Estimates only: a machine-learned model predicted what each named method would give, and no value below is a calculation or measurement. Some random noise has been added.

For the binding energy (positive if they attract) (between neutral defects) of interstitial S next to substitutional Mn in diamond-cubic germanium, estimated HSE06 hybrid DFT yields about 1.0 eV.
The complex binding energy for neutral pair from neutral constituents (positive = bound) obtained with estimated HSE06 hybrid DFT for an interstitial lithium atom next to gold at a substitutional site in diamond-cubic Ge is 1.0 eV.
Evaluating the binding energy (positive if they attract) (between neutral defects) for Sb on Ge's site next to interstitial Nb in zinc-blende SiGe (F-43m, an ordered alloy) with estimated HSE06 hybrid DFT gives 0.3 eV.
The estimated HSE06 hybrid DFT value of the pairing energy (neutral pair from neutral constituents, energy cost of separating the pair) for In on Ge's site next to interstitial Ag in zinc-blende SiGe (F-43m, an ordered alloy) is 1.50 eV.
The value we adopt for the estimated HSE06 hybrid DFT attachment energy (one extra neutral interstitial joining a neutral cluster, positive if bound) of cobalt at an interstitial site held at a vacancy whose nearest neighbours include two Se in diamond cubic Si (Fd-3m) is 2.57 eV.
Note that the estimated HSE06 hybrid DFT binding energy of the complex (neutral defects, positive if bound) for the (Na_Si–Mg_Si) defect complex in Si-I is 1.6 eV.
The entry for a single SnSV defect in Si records the estimated HSE06 hybrid DFT total association energy (energy released when the vacancy and all dopants come together, all species neutral) as 3.93 eV.
The estimated HSE06 hybrid DFT number for the complex binding energy (> 0 is attractive) for neutral pair from neutral constituents of a Sn_Si-Co_i pair in silicon is -0.12 eV.
In estimated HSE06 hybrid DFT, the Eb (isolated defects minus complex) for neutral pair from neutral constituents associated with the sulfur-hydrogen pair (S(Ge)–H(Si)) in zinc-blende Si0.5Ge0.5 (an ordered alloy) is 2.7 eV.
The short answer is that the estimated HSE06 hybrid DFT complex binding energy for neutral defects (energy released on pairing) for the Na_i–Sr_Si complex in diamond cubic silicon is 2.2 eV.
Using estimated HSE06 hybrid DFT, we find that the total vacancy-dopant binding energy for a vacancy decorated with three Al and one Sn on adjacent substitutional sites in diamond-cubic Ge (remark: all defects neutral) is 2.4 eV.
If estimated HSE06 hybrid DFT is used for C on Si's site next to interstitial Hf in diamond cubic Si (Fd-3m), the resulting binding energy (positive if they attract) (between neutral defects) is 0.5 eV.
Based on estimated HSE06 hybrid DFT, the attachment energy (one extra neutral interstitial joining a neutral cluster, positive if bound) for a cluster of four Se substituted next to a vacancy in silicon after capturing an interstitial silver atom is estimated at 1.3 eV.
For reference, the estimated HSE06 hybrid DFT incremental binding energy (separate cluster and interstitial minus the combined complex, all neutral) for the defect in Ge made by adding an extra niobium atom between lattice sites to a complex of one vacancy and four Be on adjoining lattice sites is 2.31 eV.
